* Ca₂(O₂)Cl₂ [No. 164]: ML-r²SCAN+rVV10 shifted to the HSE06 gap birefringence at 589 nm 0.058
* Sc2Mn2PdF [P4/nmm]: ML-DFT (r2SCAN) atomization energy per atom 4.52 eV/atom
* LaGd₃H₄Br₈ [No. 12]: ML-r²SCAN+rVV10 shifted to the HSE06 gap birefringence in the long-wavelength limit 0.070
* FrLaV₂O₇ [No. 123]: ML-r²SCAN+SOC r²SCAN bandgap including SOC 3.04 eV